Estimated by a model fitted to DFT

Compound & Theory & Remark & Work of separation [J/m²] \\
\hline
RbF (100) [Fm-3m] with a Zr3Te (110) [I-4] overlayer & estimated r²SCAN+rVV10 & this method failed a lab check: work of separation & 0.78 \\
WSi2 (110) [I4/mmm] with a W (111) [Im-3m] overlayer & estimated r²SCAN+rVV10 & - & 4.76 \\
R-3m MgB9N(10-11) on I4/mmm KAgO(110) & estimated r²SCAN+rVV10 & - & 1.67 \\
film of Be (0001) on Ti-terminated Ti2AlC (0001) & estimated r²SCAN+rVV10 & this method has passed no lab check, and failed one on pairs that react & 4.43 \\
HfO2 (101) [P42/nmc] with a Bi2O3 (010) [P21/c] overlayer & estimated r²SCAN+rVV10 & - & 0.62 \\
Fm-3m Pt(110) on P63/mmc WSe2(0001) & estimated r²SCAN+rVV10 & this method failed a lab check: work of separation & 1.49 \\
MnTiO3 (10-14) [R-3] with a K3OI (100) [Pm-3m] overlayer & estimated r²SCAN+rVV10 & - & 1.16 \\
P6422 TaSi2(0001) on Im-3m Fe(111) & estimated r²SCAN+rVV10 & - & 4.42 \\
P4/mbm Ta3B2(110) on I4/mcm Ba3TiS5(001) & estimated r²SCAN+rVV10 & this method failed a lab check: work of separation & 1.45 \\
Al (110) [Fm-3m] with a HoS (100) [Fm-3m] overlayer & estimated r²SCAN+rVV10 & - & 1.26 \\
NbC (100) [Fm-3m] with a Co (10-11) [P63/mmc] overlayer & estimated r²SCAN+rVV10 & - & 3.27 \\
CdS (0001)B [P63mc] with a Co (111) [Fm-3m] overlayer & estimated r²SCAN+rVV10 & this method failed a lab check: work of separation & 2.17 \\
YIr2 (110) [Fd-3m] with a BaAg2 (112) [Imma] overlayer & estimated r²SCAN+rVV10 & - & 2.51 \\
Bi2Te2S (0001) [R-3m] with a Cu2ZnSiS4 (010) [Pmn21] overlayer & estimated r²SCAN+rVV10 & - & 0.3 \\
SrMg2Bi2 (0001) [P-3m1] with a CdSe (0001)A [P63mc] overlayer & estimated r²SCAN+rVV10 & - & 0.7 \\
LiH (100) [Fm-3m] with a NbIr3 (110) [Pm-3m] overlayer & estimated r²SCAN+rVV10 & this method failed a lab check: work of separation & 2.82 \\
Fm-3m Al(110) on Fdd2 Ba3P4(010) & estimated r²SCAN+rVV10 & this method failed a lab check: work of separation & 0.8 \\
Ta3B2 (100) [P4/mbm] with a ScPt (110) [Pm-3m] overlayer & estimated r²SCAN+rVV10 & - & 3.46 \\
Fm-3m Pt(100) on R-3m KNdTe2(0001) & estimated r²SCAN+rVV10 & this method failed a lab check: work of separation & 0.72 \\
Yb (100) [Fm-3m] with a Ti3AlC (100) [Pm-3m] overlayer & estimated r²SCAN+rVV10 & - & 1.92 \\
film of K (110) on rutile-type SiO2 (110) & estimated r²SCAN+rVV10 & this method failed a lab check: a work of adhesion's change between two substrates & 0.89 \\
Zr3GeO8 (001) [I-42m] with an AlF3 (01-12) [R-3c] overlayer & estimated r²SCAN+rVV10 & - & 1.43 \\
P63/m Ti3Se4(11-20) on P-3m1 Ta2C(01-11) & estimated r²SCAN+rVV10 & - & 1.56 \\
HfZrO4 (001) [P21] [ferroelectric hafnia (100)] with a Mo5Si3 (100) [I4/mcm] overlayer & estimated r²SCAN+rVV10 & this method failed a lab check: work of separation & 1.9 \\
LiI (100) [Fm-3m] with a PdAs2 (100) [Pa-3] overlayer & estimated r²SCAN+rVV10 & this method failed a lab check: work of separation & 0.45 \\
BaCu2Se2 (100) [Pnma] with a Bi2SiO5 (110) [Cmc21] overlayer & estimated r²SCAN+rVV10 & - & 0.99 \\
YSi (010) [Cmcm] with a Hf3Al3C5 (0001) [P63/mmc] overlayer & estimated r²SCAN+rVV10 & - & 1.96 \\
AgCoO2 (10-10) [P63/mmc] with an AgAlSe2 (101) [I-42d] overlayer & estimated r²SCAN+rVV10 & - & 1.18 \\
P42/mnm IrO2(100) on I4/mmm NbGa3(001) & estimated r²SCAN+rVV10 & - & 3.32 \\
CuAl (001) [C2/m] with a NbO (110) [Pm-3m] overlayer & estimated r²SCAN+rVV10 & - & 2.53 \\
SmSF (001) [P4/nmm] with a LaRh2 (100) [Fd-3m] overlayer & estimated r²SCAN+rVV10 & this method failed a lab check: work of separation & 1.87 \\
Zn (10-10) [P63/mmc] with a Nb (100) [Im-3m] overlayer & estimated r²SCAN+rVV10 & - & 3.13 \\